Approximate values from a learned model for materials that may not exist (not simulated directly):

[ML-r2SCAN] ZnAl2Mo2 [C2/m]: bulk elastic modulus = 164 GPa
[ML-HSE06] ordered In0.5Al0.5N [Pna2_1], Sn dopant on an In site (remark: further charges may be stable): (+1/0) level relative to the valence band maximum = 2.75 eV
[ML-r2SCAN] Na4ZnAg4Hg3S8 [P-1]: electron effective mass = 0.274 m0
[ML-r2SCAN+rVV10] KSnS3 [P-1]: electron effective mass = 0.69 m0